amorphous Ge60Si10Se30 was studied in ML-HSE06 (remark: a learned potential made the glass), where its predicted E_g excluding tail states equals 1.6 eV. Ba2NiIr3Sn4 in P-4m2 was studied in ML-r²SCAN, where its ħω_p equals 3.5 eV. a SrTiO3 (100)/SiC2N4 (110) junction was studied in ML-r2SCAN+rVV10 with HSE06 band edges, where its VBM of SrTiO3 relative to SiC2N4 equals 0.4 eV. Within ML-r²SCAN, YLuW3O12 in R-3 (temperature: 300) is found to have a κ_L (avg., isotopically pure, 300 K, r2SCAN-BTE) of 1.1 W/(m K). A neutral Se vacancy in Fe2PdSe4 in C2/m (Se-rich) was studied in ML-r²SCAN, where its ΔE_f equals 1.3 eV. Ag2HgGeSe2S2 in Pc was studied in ML-r²SCAN, where its predicted electronic band gap equals 0.6 eV. Within ML-r2SCAN+rVV10, InIrS2 in Pmc21 is found to have a κ_L (avg., isotopically pure, 300 K, r2SCAN-BTE) of 8 W/(m K). Hg0.5Zn0.5Te/In0.9375Ga0.0625As0.1875P0.8125 on InP(110) was studied in ML-HSE06 + spin-orbit coupling (remark: this method failed a lab check), where its VBM of Hg0.5Zn0.5Te relative to In0.9375Ga0.0625As0.1875P0.8125 equals 0.9 eV. a-AlLaON (25.1 at.% Al, 20.5 at.% La, 26.7 at.% O and 27.8 at.% N) was studied in ML-r2SCAN+rVV10 (remark: a learned potential made the glass), where its mass density (ρ) equals 4.9 g cm⁻³. Within ML-HSE06+D3, CsY2CuS4 in Cmcm is found to have a predicted electronic band gap of 1.9 eV. I41/amd YSi2(001) on C2/c Bi2Se3O10(11-1) was studied in ML-r2SCAN+rVV10 with HSE06 band edges (remark: this method failed a lab check), where its electron Schottky barrier equals 1.2 eV. Within ML-r²SCAN, RbHPO3F in P21/c is found to have a κ_L (avg., isotopically pure, 300 K, r2SCAN-BTE) of 0.8 W/(m K). Within an ML model of a dielectric-dependent hybrid + spin-orbit coupling, the junction between β-(Al0.625Ga0.375)2O3 and β-Ga2O3, pseudomorphic on β-Al0.25Ga1.75O3(001) (remark: this method failed a lab check) is found to have a VBM of β-Al1.25Ga0.75O3 relative to β-Ga2O3 of -0.2 eV. A vacancy on the germanium sublattice in Ba3GeO5 in P4/ncc was studied in ML-r2SCAN with HSE06 band edges (remark: further charges may be stable), where its E(0/−1) - E_VBM equals 1.6 eV. the junction between GaAsSb (Sb content 62.5%) and Zn0.3125Mg0.6875Se0.1875Te0.8125, pseudomorphic on GaSb(110) was studied in ML-HSE06 + spin-orbit coupling (remark: this method failed a lab check), where its VBM of GaAs0.375Sb0.625 relative to Zn0.3125Mg0.6875Se0.1875Te0.8125 equals 1.2 eV. Within ML-r²SCAN, a-YSi (atomic ratio Y:Si = 30:70) (remark: a learned potential made the glass) is found to have an energy of formation of -0.3 eV/atom. a (211)-oriented LaCu3O4 surface in Pm-3n was studied in ML-r²SCAN, where its surface energy per unit area equals 0.9 J/m². Within ML-HSE06 + spin-orbit coupling, the junction between MgTe and InSb, pseudomorphic on CdTe(001) (remark: this method failed a lab check) is found to have a VBM of MgTe relative to InSb of -1.4 eV. Ni and Os on each other's sites in Al2Ni3OsGe4 in P-4m2 (charge: 0) was studied in ML-r²SCAN, where its E_f (close antisite pair) equals -0.1 eV. Ca3Sc4O9 in Amm2 was studied in ML-r²SCAN, where its conduction-band effective mass equals 1.0 mₑ. B16MoWN6 in P63/mmc was studied in ML-r²SCAN, where its bulk resistivity at room temperature equals 18 micro-ohm cm. Substitutional phosphorus on the carbon site in MgB2C2 in Cmce was studied in ML-r2SCAN with HSE06 band edges (remark: further charges may be stable), where its E(+1/0) - E_VBM equals 1.7 eV. SnO in Pnma (at a temperature of 300 K) was studied in ML-r2SCAN+rVV10, where its phonon thermal conductivity of the isotopically pure crystal equals 7 W/(m K). A neutral O vacancy in TlCa2InV2O10 in P-1 (O-rich) was studied in ML-r²SCAN, where its ΔE_f equals 1.7 eV. Sr3SbLaO3 in P63/mmc was studied in ML-r²SCAN, where its ε_s equals 20. Within ML-r2SCAN with HSE06 band edges, substitutional carbon on the phosphorus site in MnP4 in P-1 (at the allowed chemical potentials that minimize its formation energy) (remark: further charges may be stable) is found to have a formation energy for E_F in the middle of the band gap of 2.0 eV. crystalline Ta3HfN4 on amorphous Al2O3 was studied in ML-r²SCAN (remark: a learned potential made the glass; this method failed a lab check), where its EWF equals 4.7 eV. Within ML-r²SCAN, Sc2InCuNi4Pt in F-43m is found to have a formation energy of -0.5 eV/atom. amorphous lead barium bismuth oxide (Ba/(Pb+Ba+Bi) = 0.2, Bi/(Pb+Ba+Bi) = 0.12) was studied in ML-r2SCAN with HSE06's shift (remark: a learned potential made the glass; this method failed a lab check), where its predicted Tauc bandgap E_g equals 2.5 eV. Within ML-r2SCAN and r2SCAN+rVV10, Lu2HfSnS6 in Fdd2 is found to have an electronic contribution to the dielectric constant of 7.7. Within ML-r2SCAN+rVV10, amorphous yttrium aluminum oxide (Y0.53Al0.47O1.5) (remark: a learned potential made the glass) is found to have an elastic modulus of 120 GPa. Within ML-r2SCAN with HSE06 band edges, the AlGaN2 (10-10)–PdSi interface (remark: this method failed a lab check) is found to have an electron Schottky barrier of 1.6 eV.